These calculated values have been blurred a little, so none is exact.

Evaluating the vacancy formation energy for V_Ni-mediated Ag_Ni diffusion in nickel with approximate DFT (r2SCAN) gives about 1.32 eV.
Approximate hybrid DFT (HSE06) | Si on Hf's site next to interstitial O in HfO2 (Pca21) | binding energy (positive if they attract) (between neutral defects) | 1.4 eV
The transition level above valence band (-1/-2) that approximate PBE0 assigns to the C–S complex (C_Si–S_O) in α-quartz silica (remark: C_Si–S_O(-2) can rearrange into a lower defect; some electrons of C_Si–S_O(-2) may be the host's own; C_Si–S_O can rearrange into a lower defect; the host may rearrange around C_Si–S_O(-2)) is about 7.6 eV.
Density functional theory with approximate DFT (r2SCAN) puts the transition level above valence band (-2/-3) for the Ti–O complex (Ti_Hf–O_i) in hafnium oxide (Pca2_1) at about 3.4 eV.
Based on approximate DFT (r2SCAN), the segregation energy (from the interior of Al0.25Ga0.75N) for B incorporated on Al or Ga sites at the Al0.25Ga0.75N/GaN(0001) heterojunction interface (2.85 × 10¹⁴ atoms per square centimeter) is estimated at about 0.08 eV.
This section concerns Ge migration by the vacancy mechanism in Ir (Fm-3m, fcc, on Ir's site, paired with a vacancy of Ir), whose solute-vacancy binding energy (positive if they attract) in approximate DFT (r2SCAN) is about 0.36 eV.
